Compound  Space group  System  Functional  Remark  Result
La4Hf3TaSi12Ge4  P4/nmm  (111) surface  ML-DFT-r2SCAN  -  surface energy 1.3 J/m²
ordered BaSr₁.₅Ca₀.₅I₂F₄  P2/m, no. 10  -  ML-DFT-HSE06  -  energy of formation -3.4 eV per atom
HgBi2Te4  P21  -  ML-DFT-r2SCAN  -  shear modulus 11 GPa
ordered CuTe₀.₇₅Se₀.₂₅  Pmm2, no. 25  -  ML-HSE06+D3  -  estimated band gap 0.0 eV
As₃Ga₂In  Cc, no. 9  -  ML-r2SCAN+rVV10  -  static permittivity 15
silver(111)/1L-antimonene  -  -  ML-r2SCAN+rVV10  -  unrelaxed work of separation 0.9 J/m²
cubic ruthenium aluminide (110) contact on orthorhombic iron diselenide (001)  -  -  ML-r2SCAN+rVV10 with HSE06 band edges  this method failed a lab check  electron barrier 1.1 eV
KSe₄TaTl₂  Ama2, no. 40  -  ML-DFT-r2SCAN  -  electronic permittivity by r2SCAN 5.7
bilayer of IrAs₂  -  -  ML-r2SCAN+rVV10  this method failed a lab check  work of separation 0.50 J/m²
titanium monosilicide in contact with zinc selenide (110)  -  -  ML-DFT-r2SCAN  -  interface energy 0.6 J/m²
monoclinic scandium tantalate (110)/magnesium metasilicate (100) (C2/c) junction, coincidence cell 3  -  -  ML-r2SCAN+rVV10 with HSE06 band edges  -  valence offset (film less substrate) 0.0 eV
YCu₅ in contact with 4H-SiC(0001̄)  -  -  ML-r2SCAN with HSE06 band edges  this method failed a lab check  electron barrier 1.9 eV